Machine-learning estimates, not calculations

When a SnF4(001)/Bi2O2Se(103) junction is calculated with ML-predicted r2SCAN+rVV10, the ideal work of separation (W_sep) is 0.4 J m-2. When a CoSn2(100)/Si2N2O(110) junction is calculated with ML-predicted r2SCAN+rVV10 (remark: this method failed a lab check: work of separation), the ideal work of separation (W_sep) is 1.2 J m-2. When Pca21 ZrO2(210) on Cmc21 Ge2ON2(110) is calculated with ML-predicted r2SCAN+rVV10, the ideal work of separation (W_sep) is 2.3 J m-2. We ran ML-predicted r2SCAN+rVV10 on Sc(0001) on BaO-ended BaTiO3(001) (cubic perovskite structure) (remark: this method failed a lab check: a work of adhesion's change between two substrates) and found that its separation work is 1.4 J m-2. When a NbGa3(001)/HfMo2(111) junction is calculated with ML-predicted r2SCAN+rVV10, the ideal work of separation (W_sep) is 4.6 J m-2. When a Cu(100)/Bi2Ru2O7(100) junction is calculated with ML-predicted r2SCAN+rVV10, the ideal work of separation (W_sep) is 1.6 J m-2. We ran ML-predicted r2SCAN+rVV10 on a TaAs(001)/Pt2Ge(10-10) junction and found that its ideal work of separation (W_sep) is 4.5 J m-2. We ran ML-predicted r2SCAN+rVV10 on a Ni3P(110)/PrMg2(110) junction and found that its ideal work of separation (W_sep) is 2.8 J m-2. We ran ML-predicted r2SCAN+rVV10 on Cd(0001) on HfC(110) (rock salt structure) (remark: this method has passed no lab check, and failed one on pairs that react) and found that its separation work is 2.5 J m-2. We ran ML-predicted r2SCAN+rVV10 on Pm-3m LaCd(100) on Pnma Ir2Si(001) and found that its ideal work of separation (W_sep) is 4 J m-2. We ran ML-predicted r2SCAN+rVV10 on a NaScO2(10-14)/RbCaF3(100) junction and found that its ideal work of separation (W_sep) is 1.2 J m-2. When an In(101)/CoB(210) junction is calculated with ML-predicted r2SCAN+rVV10, the ideal work of separation (W_sep) is 2 J m-2. When a TaIrTe4(001)/LiO(10-10) junction is calculated with ML-predicted r2SCAN+rVV10 (remark: this method failed a lab check: work of separation), the ideal work of separation (W_sep) is 0.3 J m-2. When C2/m Ni3Sn4(001) on P4/nmm LaOF(100) is calculated with ML-predicted r2SCAN+rVV10 (remark: this method failed a lab check: work of separation), the ideal work of separation (W_sep) is 0.8 J m-2. We ran ML-predicted r2SCAN+rVV10 on a PtSe2(0001)/hexagonal Co(0001) junction and found that its ideal work of separation (W_sep) is 1.6 J m-2. We ran ML-predicted r2SCAN+rVV10 on a Ru5Si3(010)/AgScO2(01-12) junction (remark: this method failed a lab check: work of separation) and found that its ideal work of separation (W_sep) is 1.6 J m-2. We ran ML-predicted r2SCAN+rVV10 on a HoTl(100)/Mg(10-11) junction and found that its ideal work of separation (W_sep) is 1.7 J m-2. When Pnma CoB(110) on F-43m GaAs(100) is calculated with ML-predicted r2SCAN+rVV10 (remark: this method failed a lab check: work of separation), the ideal work of separation (W_sep) is 2.5 J m-2. When an Ir(110)/NbSe2(0001) junction is calculated with ML-predicted r2SCAN+rVV10, the ideal work of separation (W_sep) is 2.1 J m-2. When I4/mcm Ta2B(001) on C2/m Ni3Sn4(001) is calculated with ML-predicted r2SCAN+rVV10, the ideal work of separation (W_sep) is 3.7 J m-2. We ran ML-predicted r2SCAN+rVV10 on MgB2(10−11) (aluminium diboride type) with a Sr(111) overlayer (remark: this method has passed no lab check, and failed one on pairs that react) and found that its separation work is 1.5 J m-2. We ran ML-predicted r2SCAN+rVV10 on an YZn(111)/Ru(10-10) junction and found that its ideal work of separation (W_sep) is 3.8 J m-2. We ran ML-predicted r2SCAN+rVV10 on a TiO2(101) [P42/mnm]/KYS2(10-14) junction and found that its ideal work of separation (W_sep) is 0.7 J m-2. We ran ML-predicted r2SCAN+rVV10 on an Au(110)/CsH(100) junction (remark: this method failed a lab check: work of separation) and found that its ideal work of separation (W_sep) is 1.1 J m-2. We ran ML-predicted r2SCAN+rVV10 on an YPt2(100)/Al4C3(0001) junction (remark: this method failed a lab check: work of separation) and found that its ideal work of separation (W_sep) is 1.7 J m-2. We ran ML-predicted r2SCAN+rVV10 on a TbMg(110)/ZrSiSe(001) junction and found that its ideal work of separation (W_sep) is 1.6 J m-2. We ran ML-predicted r2SCAN+rVV10 on a CoGe(001)/cubic CsPbBr3(100) junction (remark: this method failed a lab check: work of separation) and found that its ideal work of separation (W_sep) is 1.2 J m-2. When a ZnP2(001)/ScTaO4(010) junction is calculated with ML-predicted r2SCAN+rVV10, the ideal work of separation (W_sep) is 1 J m-2. We ran ML-predicted r2SCAN+rVV10 on Ibam V6Si5(010) on Im-3m K(100) and found that its ideal work of separation (W_sep) is 1.1 J m-2. When a Mo3Ge(110)/RuAl(110) junction is calculated with ML-predicted r2SCAN+rVV10, the ideal work of separation (W_sep) is 4.8 J m-2. When a TiNiSn(110)/tetragonal GeO2(110) junction is calculated with ML-predicted r2SCAN+rVV10, the ideal work of separation (W_sep) is 1.7 J m-2. We ran ML-predicted r2SCAN+rVV10 on a Zr5Si3(0001)/Ta4AlC3(0001) junction and found that its ideal work of separation (W_sep) is 4.3 J m-2.